Output of a DFT surrogate for real and hypothetical materials (not calculations):

Calculations on Sc5As4N (space group R-3m, #166) with ML-r2SCAN yield a formation energy per atom of -1.55 eV/atom.